Estimates only: a machine-learned model predicted what each named method would give, and no value below is a calculation or measurement. Some random noise has been added.

The short answer is that the ML-predicted DFT-HSE06 pairing energy (neutral defects, energy cost of separating the pair) for Li on Ge's site next to interstitial Pt in zinc-blende SiGe (F-43m, an ordered alloy) is 4.3 eV.
ML-predicted DFT-r2SCAN puts the relaxed separation work for In (101) on Ta2O5 (111) (B-type pentoxide type) with O at a dose of 5.0e14 cm^-2 trapped beneath the film (remark: not checked against measurements) at 1.1 J/m^2.
Q: What is the ML-predicted DFT-HSE06 binding energy (positive if they attract) (between neutral defects) for the Zr_Si–Pdᵢ center in diamond cubic Si (Fd-3m)? A: 1.6 eV.
With exchange and correlation described by ML-predicted DFT-HSE06, the binding energy (positive if they attract) (between neutral defects) for As on Be's site next to Pd on Be's site in wurtzite BeO (P63mc) is 3.9 eV.
ML-predicted DFT-HSE06 predicts the association energy for neutral defects (isolated defects minus complex) for a bromine–platinum defect pair (Br_O–Pt_i) in monoclinic gallium sesquioxide to be -0.5 eV.
Evaluating the complex binding energy (neutral defects, positive if bound) for Ni on Ge's site next to interstitial C in zinc-blende SiGe (F-43m, an ordered alloy) with ML-predicted DFT-HSE06 gives about 2.4 eV.
For a system consisting of a vacancy with one Mg and two C on neighbouring lattice sites in diamond-cubic germanium, the ML-predicted DFT-HSE06 cluster binding energy (isolated neutral vacancy and dopants minus the neutral cluster) is about 2.48 eV.
